Values estimated by a neural network for known or invented materials

ML-DFT-PBEsol run on Ni₃Sr₄O₁₀ (I4/mmm, tetragonal) finished: ρ(300 K) = 38.3 μΩ-cm